{"formula": "C16H28Cl2Y6P2Pd", "sg": "P-1", "xc": "ML-r2SCAN+rVV10", "hole density of states mass [m_e]": 7.3}
{"formula": "In3Ir3O11", "sg": "Pn-3", "xc": "ML-r²SCAN", "widest phonon gap [cm-1]": 46}
{"formula": "LuGd7O12", "sg": "I212121, orthorhombic", "xc": "ML-r²SCAN", "electron density of states mass [m_e]": 0.48}
{"formula": "In2TeH2IrO8", "sg": "C2, monoclinic", "case": "H self-interstitial (H_{i}), at the chemical potential limit most favorable to the defect", "xc": "ML-r2SCAN with HSE06 band edges", "remark": "further charges may be stable", "formation energy with Fermi level at valence band top (charge -1) [eV]": 3.11}